According to ML-HSE06+SOC, the interface of AlSb$_{0.9375}$As$_{0.0625}$ with InSb$_{0.875}$P$_{0.125}$, coherently strained to (001)-oriented GaSb (remark: this method failed a lab check) has a conduction band offset E$_c$(second layer) − E$_c$(first layer) of -0.76 eV.
At the ML-r2SCAN+rVV10 level, As2 Se1 Sr4 (#55) shows a modulus of rigidity (G) of 19.9 GPa.
According to ML-GW (G₀W₀@r2SCAN), Ge2 O6 Sn1 (#72) has a predicted electronic band gap of 5.74 eV.
According to ML-r2SCAN+rVV10, amorphous Si$_{0.57}$P$_{0.29}$Ti$_{0.14}$O$_{2.15}$ (remark: a learned potential made the glass) has a Young's modulus (Y) of 61 GPa.
At the ML-r2SCAN with HSE06 band edges level, a substitutional vanadium impurity at the Ga site in chalcopyrite GaAlN$_2$ (growth conditions giving the lowest defect formation energy) (remark: further charges may be stable) shows a ΔH$_f$ (E$_F$ = E$_{VBM}$ + E$_g$/2) of 1.15 eV.
According to ML-r2SCAN+rVV10, amorphous Ge$_{0.4}$Te$_{0.38}$Si$_{0.22}$ (remark: a learned potential made the glass) has a mass density (ρ) of 4.85 g/cc.
According to ML-HSE06, C$_{14}$H$_{14}$CoN$_2$O$_8$ (#2) has an electronic dielectric constant of 2.89.
According to ML-r2SCAN with HSE06 band edges, In vacancy in InGa2Se3S (Cc) (in the growth that favours it most) (remark: further charges may be stable) has a ΔH$_f$ (E$_F$ = E$_{VBM}$ + E$_g$/2) of 1.23 eV.